Machine-learning estimates, not calculations

With surrogate r²SCAN+rVV10, we obtain for Pnma GeS(100) on P-3m1 SrMg2Sb2(10-11) a work of separation (WoS) of 0.52 J/m².
Calculations on cubic ErSb(100) deposited on cubic ScPd3(110) with surrogate r²SCAN+rVV10 yield a work of separation (WoS) of 2.42 J/m².
Calculations on rock-salt TbTe(100) deposited on α-Ti3SiC2(10-12) with surrogate r²SCAN+rVV10 yield a work of separation (WoS) of 1.42 J/m².
With surrogate r²SCAN+rVV10, we obtain for hexagonal Mg(0001) deposited on hexagonal HfB2(10-11) a work of separation (WoS) of 2.23 J/m².
With surrogate r²SCAN+rVV10, we obtain for orthorhombic CaB2O4(001) deposited on cubic InAs(110) a work of separation (WoS) of 0.42 J/m².
With surrogate r²SCAN+rVV10, we obtain for hexagonal Pt2B(0001) deposited on cubic Rb2Te(111) (remark: this method failed a lab check: work of separation) a work of separation (WoS) of 0.98 J/m².
Calculations on Heusler Co2MnGe(100) deposited on AlB2-type YSi2(10-10) with surrogate r²SCAN+rVV10 yield a work of separation (WoS) of 4.78 J/m².
Calculations on cubic HfB12(110) deposited on trigonal SrSb2O6(10-11) with surrogate r²SCAN+rVV10 (remark: this method failed a lab check: work of separation) yield a work of separation (WoS) of 2.88 J/m².